Estimates for ideal, clean interfaces

rhombohedral Al2O3(01-12) with a TbZn(110) overlayer; estimated r²SCAN+rVV10 (remark: this method failed a lab check: work of separation); work of separation 1.65 J/m2
Nb(110) with a Zr2Se(110) overlayer; estimated r²SCAN+rVV10; work of separation 2.99 J/m2
ScPO4(100) with a NiS(11-20) overlayer; estimated r²SCAN+rVV10 (remark: this method failed a lab check: work of separation); work of separation 0.35 J/m2
RuGa2(001) with a rhombohedral MoS2(0001) overlayer; estimated r²SCAN+rVV10; work of separation 0.73 J/m2
Si3Ge(110) [diamond structure (100)] with a KMgF3(100) overlayer; estimated r²SCAN+rVV10; work of separation 0.52 J/m2
Rb2S(110) with a KMgF3(110) overlayer; estimated r²SCAN+rVV10; work of separation 0.58 J/m2
F-43m CuBr(100) on Fm-3m AgCl(110); estimated r²SCAN+rVV10; work of separation 0.57 J/m2
P6/mmm YbSi2(11-20) on P-6m2 LiPd(0001); estimated r²SCAN+rVV10; work of separation 3.03 J/m2